Values estimated by a neural network for materials that may not exist (not simulated directly):

Within ML-r2SCAN, a (21-3)-oriented surface of Lu<sub>3</sub>NaSi<sub>2</sub>O<sub>9</sub> [P2<sub>1</sub>/c, #14] is found to have a surface energy of 1.2 J/m2.
Within ML-GW (G0W0 from r2SCAN), BaGeP<sub>2</sub>O<sub>8</sub> [R-3, #148] is found to have an estimated bandgap of 8.1 eV.
the junction between La<sub>0.5</sub>Bi<sub>0.5</sub>Lu<sub>0.5</sub>Y<sub>0.5</sub>O<sub>3</sub> and Ba<sub>x</sub>Pb<sub>1−x</sub>SnO<sub>3</sub> (x = 0.5), (001) orientation, at the in-plane lattice constant of KNbO<sub>3</sub> was studied in an ML model of a dielectric-dependent hybrid + spin-orbit coupling (remark: this method failed a lab check), where its E<sub>v</sub>(La<sub>0.5</sub>Bi<sub>0.5</sub>Lu<sub>0.5</sub>Y<sub>0.5</sub>O<sub>3</sub>) - E<sub>v</sub>(Ba<sub>0.5</sub>Pb<sub>0.5</sub>SnO<sub>3</sub>) equals 1.1 eV.
Within ML-RPBE, a (001)-oriented surface of Zn<sub>5</sub>Mg<sub>7</sub>Ba [Imm2, #44] is found to have a DFT (RPBE) adsorption energy for O* of -1.7 eV.
Sr<sub>3</sub>TeS<sub>2</sub> [P-3m1, #164] was studied in ML-HSE06, where its electronic dielectric constant equals 4.7.
USr<sub>2</sub>Tl<sub>2</sub>S<sub>6</sub> [I4<sub>1</sub>/amd, #141] was studied in ML-HSE06 with spin-orbit coupling where it matters, averaged at 300 K, over all directions, where its HSE06 mean hole effective mass m<sub>h</sub>* equals 1.0 m0.
Within ML-r2SCAN+rVV10 with HSE06 band edges, Fd-3m ZrW2(110) on P41212 SiO2(001) (remark: this method failed a lab check) is found to have a Schottky barrier to the conduction band of 2.8 eV.
Within ML-r2SCAN on a learned potential's paths, Cu<sub>i</sub> diffusion in CuTi<sub>3</sub>N [Pm-3m, #221] (path: the easiest) is found to have an activation energy for migration of 0.5 eV.